Learned estimates of DFT results for possibly hypothetical materials (not first-principles results).

ML-r2SCAN predicts that cubic VLaGeZn [F4̄3m] has a real permittivity ε′ at 633 nm of 4.7.

ML-r2SCAN gives tetragonal CaMg₃Co₄ [P4/mmm] a real permittivity ε′ at 633 nm of -5.9.

ML-r2SCAN predicts that orthorhombic Y₆MgNi₅ [Cmmm] has a real permittivity ε′ at 633 nm of 0.7.

ML-r2SCAN gives tetragonal BaLa₂YCu [P4/mmm] a real permittivity ε′ at 633 nm of -6.8.

ML-r2SCAN predicts that orthorhombic Y₄As₃O₄ [Amm2] has a real permittivity ε′ at 633 nm of 6.5.

ML-r2SCAN gives orthorhombic Sr₂Ni₃Sn₂ [Pmma] a real permittivity ε′ at 633 nm of -3.0.

ML-r2SCAN predicts that tetragonal La₁₅Ge₃Pd₂Se₆S₄ [P4/mmm] has a real permittivity ε′ at 633 nm of 1.7.

ML-r2SCAN predicts that Hf2LuGa4 [I4/mmm] has a real permittivity ε′ at 633 nm of 4.5.